Estimates for ideal, clean interfaces

Within ML-predicted r2SCAN+rVV10, a P63/mmc Nb4AlC3(0001)/Fddd RuGa2(010) junction (remark: this method failed a lab check: work of separation) is found to have a work of separation of 3.95 J m-2.

Within ML-predicted r2SCAN+rVV10, a P63/mmc Ti3Al(0001)/R-3 ZnGeO3(0001) junction (remark: this method failed a lab check: work of separation) is found to have a work of separation of 2.11 J m-2.

a P6/mmm ZrB2(10-11)/Fm-3m NaBr(100) junction was studied in ML-predicted r2SCAN+rVV10 (remark: this method failed a lab check: work of separation), where its work of separation equals 0.55 J m-2.

Within ML-predicted r2SCAN+rVV10, a Pnma PtGe(001)/Pnma NiSi(111) junction is found to have a work of separation of 2.88 J m-2.

Pm-3n Mo3Ge(110) on I-42d SiO2(110) was studied in ML-predicted r2SCAN+rVV10 (remark: this method failed a lab check: work of separation), where its work of separation equals 2.27 J m-2.

P4/mmm FeNi(001) on P4/mbm V3B2(201) was studied in ML-predicted r2SCAN+rVV10, where its work of separation equals 5.34 J m-2.

Within ML-predicted r2SCAN+rVV10, a P63mc MoN(10-10)/Pa-3 ZnSe2(100) junction (remark: this method failed a lab check: work of separation) is found to have a work of separation of 1.91 J m-2.

Within ML-predicted r2SCAN+rVV10, P6/mmm TiB2(10-11) on Pbcm TlF(100) (remark: this method failed a lab check: work of separation) is found to have a work of separation of 0.59 J m-2.

a Pnma GeS(100)/R-3m KPrO2(0001) junction was studied in ML-predicted r2SCAN+rVV10, where its work of separation equals 0.31 J m-2.

an I4/mmm HfH2(101)/Cmc21 Zn2PN3(100) junction was studied in ML-predicted r2SCAN+rVV10 (remark: this method failed a lab check: work of separation), where its work of separation equals 1.6 J m-2.

Within ML-predicted r2SCAN+rVV10, I41/amd Sn(110) on Fm-3m CaTe(100) (remark: this method failed a lab check: work of separation) is found to have a work of separation of 0.43 J m-2.

Within ML-predicted r2SCAN+rVV10, the interface between Ca(001) and ZrO2(001) (tetragonal zirconia structure) (remark: this method failed a lab check: a work of adhesion's change between two substrates) is found to have a work of separation of 1.53 J m-2.

Within ML-predicted r2SCAN+rVV10, an I4/mcm W2B(001)/Fdd2 Au2O3(010) junction (remark: this method failed a lab check: work of separation) is found to have a work of separation of 6.51 J m-2.

Within ML-predicted r2SCAN+rVV10, a Fm-3m SrF2(111)/P-3m1 SrMg2N2(10-11) junction is found to have a work of separation of 0.39 J m-2.

Within ML-predicted r2SCAN+rVV10, a P-3m1 Sb2Te(0001)/P63/mmc Ti(0001) junction is found to have a work of separation of 1.97 J m-2.

Within ML-predicted r2SCAN+rVV10, a C2/m TiO(20-1)/Pm-3m AuZn(100) junction is found to have a work of separation of 2.42 J m-2.

Within ML-predicted r2SCAN+rVV10, a Pnma NiSi(011)/Pm-3m LaZn(110) junction is found to have a work of separation of 3.1 J m-2.

Within ML-predicted r2SCAN+rVV10, Zr(0001) on Ta3N5(110) (pseudobrookite structure) (remark: this method failed its lab check) is found to have a work of separation of 3.75 J m-2.

Cmcm Zr3AlN(021) on Fm-3m La(111) was studied in ML-predicted r2SCAN+rVV10, where its work of separation equals 2.66 J m-2.

a P63/mmc Hf2S(10-12)/Pm-3n V3Si(100) junction was studied in ML-predicted r2SCAN+rVV10, where its work of separation equals 3.8 J m-2.

Fm-3m Pd(111) on P63/mmc Al5C3N(0001) was studied in ML-predicted r2SCAN+rVV10 (remark: this method failed a lab check: work of separation), where its work of separation equals 2.43 J m-2.

a Fd-3m LaRu2(100)/P4/mmm MnAl(001) junction was studied in ML-predicted r2SCAN+rVV10, where its work of separation equals 3.84 J m-2.

Within ML-predicted r2SCAN+rVV10, a Fm-3m Co(100)/I41md TaAs(001) junction is found to have a work of separation of 5.25 J m-2.

Within ML-predicted r2SCAN+rVV10, Cmcm YGe(001) on R-3m PtCoO2(0001) is found to have a work of separation of 4.73 J m-2.